Provenance: each value below was estimated by a machine-learned model emulating the named method, and none was calculated or measured. Some random noise has been added.

For Mg on Si's site next to P on Si's site in diamond cubic Si (Fd-3m), estimated HSE gives the binding energy (neutral defects, isolated defects minus complex) as about 1.86 eV.
Note that the estimated HSE interstitial-to-cluster binding energy for the Mo_i defect added to the Si2V cluster in α-Ge (remark: all defects neutral) is 3.75 eV.
The short answer is that the estimated HSE binding energy (neutral pair from neutral constituents, positive means attraction) for an Al$_\text{Si}$-C$_\text{Si}$ pair in elemental silicon-I is about 1.1 eV.
Here the incremental interstitial binding energy for α-Ge containing the platinum interstitial attached to a monovacancy with four Te substituted in its first shell (remark: all defects neutral) is given by estimated HSE as about 1.0 eV.
The binding energy (positive if they attract) (between neutral defects) for the Br_Si–Pd_i pair in zinc-blende Si0.5Ge0.5 (F-43m, cubic, ordered alloy), according to estimated HSE, is 1.7 eV.
Our estimated HSE estimate of the pairing energy for neutral defects (positive = bound) for Sr on Ge's site next to interstitial F in zinc-blende SiGe (F-43m, an ordered alloy) is 2.15 eV.
Estimated HSE association energy (> 0 is attractive) for neutral pair from neutral constituents for a substitutional vanadium impurity at the Si site complexed with a substitutional Ru impurity at the Si site in zinc-blende Si0.5Ge0.5 (an ordered alloy): 0.95 eV.
This section concerns the indium–oxygen complex (In_Si–O_i) in zinc-blende Si0.5Ge0.5 (an ordered alloy), whose binding energy (positive if they attract) (between neutral defects) in estimated HSE is 0.77 eV.
The estimated HSE E_bind (> 0 is attractive) for neutral defects for the Nb_i–Sc_i center in zinc-blende Si0.5Ge0.5 (F-43m, #216, ordered alloy phase) is 1.39 eV.
The estimated HSE data give the binding energy of the added interstitial for interstitial copper bound to a monovacancy with one Bi substituted in its first shell in germanium (remark: all defects neutral) as 3.2 eV.
Method: estimated HSE; property: binding energy (positive if they attract) (between neutral defects); structure: Co on Ge's site next to interstitial Ta in diamond-cubic Ge (Fd-3m); value: about 2.77 eV.
The estimated HSE prediction for the attachment energy (one extra neutral interstitial joining a neutral cluster, positive if bound) of the S_i defect added to a cluster of three Zn substituted next to a vacancy in Ge (germanium) is about 4.8 eV.
For Hf at an interstitial site paired with C replacing Ge in zinc-blende SiGe (F-43m, an ordered alloy), the E_bind (isolated defects minus complex) for neutral defects expected from estimated HSE is about 0.6 eV.
The estimated HSE number for the complex binding energy (energy cost of separating the pair) for neutral defects of the (Pt_Si–Na_Ge) defect complex in zinc-blende Si0.5Ge0.5 (atomically ordered alloy) is 1.25 eV.
In this work, the binding energy (positive if they attract) (between neutral defects) for Ag on Si's site next to Ru on Ge's site in zinc-blende SiGe (F-43m, an ordered alloy) at the estimated HSE level is about 0.0 eV.
